Approximate values from a learned model for known or invented materials (not first-principles results)

[ML-HSE06] Mn2 O5 Y2 [Pnnm, orthorhombic]: formation energy per atom = -2.87 eV/atom
[an ML model of a dielectric-dependent hybrid + SOC] SrZrO3/NaTa0.5Sb0.5O3 on CaZr0.75Ti0.25O3(001) (remark: this method failed a lab check): valence band offset (first layer relative to the second layer) = 0.13 eV
[ML-HSE06] ZrO(SO₄) (zirconyl sulfate) [Pnma, orthorhombic], (100) surface, from the bulk band edges: ionization energy = 9.55 eV
[ML-r2SCAN+rVV10] In7 La1 Mn1 Se15 Zn3 [Pbca, orthorhombic]: valence-band hole effective mass = 2.15 m₀
[ML-r2SCAN+U] Cu20 O40 P7 Ta1 [P1, triclinic]: bulk modulus = 97 GPa
[ML-r2SCAN+rVV10 with HSE06 band edges] Nd₂O₂S(0001) [P-3m1] contacted by Y₂C(0001) [R-3m] (remark: this method failed a lab check; 4f levels left out): n-type Schottky barrier = 0.42 eV
[ML-r²SCAN] Ta (tantalum) [Im-3m, cubic], single iron impurity atom: dissolution energy from the elemental solute = 0.37 eV
[ML-TASK] Ca1 In4 O13 Sr4 Zr1 [P-1, triclinic]: estimated band-gap energy = 4.12 eV
[ML-r²SCAN] Ba1 Bi2 Ca3 La1 Pd8 [P-3m1, trigonal]: estimated band-gap energy = 0.00 eV
[ML-HSE06 + SOC] junction between GaAs₀.₀₆₂₅Sb₀.₉₃₇₅ and AlAs₀.₃₇₅Sb₀.₆₂₅, coherently strained to (110)-oriented AlAs₀.₅Sb₀.₅ (remark: this method failed a lab check): valence band offset (first layer relative to the second layer) = 0.76 eV
[ML-r2SCAN+rVV10] P21/c MoO2(10-1) on Fm-3m TbN(100) (remark: this method failed a lab check): separation work = 0.95 J/m²
[ML-r²SCAN] a-Al₂O₃–crystalline Zr₃ScN₄ interface, interfacial oxygen 4.5 nm⁻² (remark: a learned potential made the glass): W_sep (unrelaxed) = 4.44 J/m²
[ML-r2SCAN+rVV10] 1L arsenene supported on Ta(110): Wad (unrelaxed) = 3.23 J/m²
[ML-r²SCAN] (100)-oriented Cu1 Ge3 Sr1 surface [I4mm, tetragonal]: E_ads of CO (r2SCAN) = -0.81 eV
[an ML model of a dielectric-dependent hybrid + SOC] SrZr0.5Sn0.5O3/KTa0.75Sb0.25O3 on LaSc0.25In0.75O3(001) (remark: this method failed a lab check): conduction band offset (second layer relative to the first layer) = -2.47 eV
[ML-HSE06] (10-10)-oriented Gd2 O6 Sr1 surface [P6₃/mcm, hexagonal], from the bulk band edges: ionization energy = 5.82 eV
[ML-HSE06 + SOC] In0.6875Al0.3125As0.125Sb0.875/In0.25Al0.75Sb on In0.6875Al0.3125Sb(001) (remark: this method failed a lab check): conduction band offset (second layer relative to the first layer) = 0.58 eV
[ML-r²SCAN] Fe₇₉Ga₁₀B₇Ti₄ metallic glass (remark: a learned potential made the glass): formation energy relative to the pure elements = 0.04 eV/atom
[ML-r2SCAN+U and HSE06] HfW7O24 [P-1]: static dielectric constant = 50.9
[ML-r2SCAN+rVV10 with HSE06 band edges] Ba2 Bi2 Mg1 [Cmc2₁, orthorhombic], Pb substitutional on Bi (Pb_Bi), defect formation energy minimized over growth conditions (remark: further charges may be stable): defect formation enthalpy with the Fermi energy at midgap = 0.52 eV
[ML-r²SCAN] O6 S1 Sr3 [R3m, rhombohedral]: electron band mass = 0.55 m₀
[ML-r²SCAN] CuAlF4 [P2/c]: bulk modulus = 70 GPa
[ML-HSE06] Ge1 Hf2 Ho4 O18 Sr3 Tb2 [P-1, triclinic] (remark: 4f levels left out): estimated band-gap energy = 5.70 eV
[ML-r2SCAN+rVV10] (11-1)-oriented As4 Ba3 Ti2 surface [C2/c, monoclinic], from the bulk band edges: ionization energy = 2.63 eV
[ML-r²SCAN] a-ZrO₂–CrIr interface (remark: a learned potential made the glass): W_sep (unrelaxed) = 2.86 J/m²
[ML-r2SCAN+U] Ca1 Cr1 La1 O6 Zr1 [P2₁, monoclinic]: modulus of rigidity (G) = 92 GPa
[ML-r²SCAN] La1 Mg6 Sb6 Y1 [Pmma, orthorhombic], 300 K: lattice thermal conductivity κ_pure of isotopically pure material = 1.73 W/(m·K)
[ML-r²SCAN] a-Al₂O₃-Ta₂O₅-SiO₂ (molar ratio 55:28.4:16.5) (remark: a learned potential made the glass): energy of formation (E_form) = -3.04 eV/atom
[ML-r²SCAN] Bi2 Hf3 O12 Rb2 Sn1 [R-3, rhombohedral]: modulus of rigidity (G) = 33.7 GPa
[ML-r²SCAN] In2 Se1 Si1 [I-42d, tetragonal]: r2SCAN electronic dielectric constant = 11.2
[ML-HSE06] Mg4Nb2O9 [P-3c1], Li on Mg's site (remark: further charges may be stable): (0/−) charge transition level above the VBM = 0.69 eV
[ML-HSE06] Ag1 In1 Mg3 S5 [P1, triclinic], antisite Mg on the Ag sublattice (Mg_Ag) (remark: further charges may be stable): (+/0) charge transition level above the VBM = 2.87 eV